Within ML-r2SCAN+rVV10 with HSE06 band edges, tetragonal MgF2 (100) deposited on monoclinic InGa3N4 (010) [wurtzite (11-20)] is found to have a valence offset (film less substrate) of -4.48 eV. Within ML-r2SCAN+rVV10 with HSE06 band edges, monoclinic ZrSe3 (101) deposited on tetragonal CuInS2 (110) is found to have a valence offset (film less substrate) of 0.26 eV. Within ML-r2SCAN+rVV10 with HSE06 band edges, tetragonal Ga2AsP (100) [zincblende (110)] deposited on cubic KCl (100), coincidence cell 2 is found to have a valence offset (film less substrate) of 2.89 eV. Within ML-r2SCAN+rVV10 with HSE06 band edges, F-43m GaN(110) on R-3m GeSb2Te4(0001) is found to have a valence offset (film less substrate) of -1.39 eV. Within ML-r2SCAN+rVV10 with HSE06 band edges, orthorhombic CsCuO (100) deposited on orthorhombic SrTa2O6 (001) is found to have a valence offset (film less substrate) of 2.87 eV. monoclinic ZrO2 (110) deposited on rhombohedral RbSmS2 (10-14) was studied in ML-r2SCAN+rVV10 with HSE06 band edges (remark: 4f levels left out), where its valence offset (film less substrate) equals -1.70 eV. Within ML-r2SCAN+rVV10 with HSE06 band edges, orthorhombic Ca2Si (011) deposited on orthorhombic SrNb6O16 (010) is found to have a valence offset (film less substrate) of 3.00 eV. Within ML-r2SCAN+rVV10 with HSE06 band edges, orthorhombic SrSnO3 (010) deposited on HfO2 (110) [Pca21] is found to have a valence offset (film less substrate) of 0.10 eV. Within ML-r2SCAN+rVV10 with HSE06 band edges, cubic K2Te (110) deposited on orthorhombic Ca2SnO4 (010) is found to have a valence offset (film less substrate) of 1.77 eV. Within ML-r2SCAN+rVV10 with HSE06 band edges, tetragonal CaWO4 (001) deposited on monoclinic Cu2SiSe3 (010) is found to have a valence offset (film less substrate) of -3.87 eV. Within ML-r2SCAN+rVV10 with HSE06 band edges, tetragonal LaOCl (001) deposited on trigonal La2O2S (0001) is found to have a valence offset (film less substrate) of -1.91 eV. I-42d AgInSe2(110) on R-3m KLuS2(10-14) was studied in ML-r2SCAN+rVV10 with HSE06 band edges, where its valence offset (film less substrate) equals 0.71 eV. Within ML-r2SCAN+rVV10 with HSE06 band edges, cubic BeTe (100) deposited on orthorhombic BaGeO3 (001) is found to have a valence offset (film less substrate) of 4.04 eV. Within ML-r2SCAN+rVV10 with HSE06 band edges, hexagonal LaSeF (10-10) deposited on trigonal SiO2 (10-10) is found to have a valence offset (film less substrate) of 3.16 eV. R-3m B6As(10-11) on I4/mmm Ba2SnO4(001) was studied in ML-r2SCAN+rVV10 with HSE06 band edges, where its valence offset (film less substrate) equals 0.61 eV. Within ML-r2SCAN+rVV10 with HSE06 band edges, rhombohedral InF3 (01-12) deposited on orthorhombic Ca2Ge (001), coincidence cell 3 is found to have a valence offset (film less substrate) of -6.22 eV.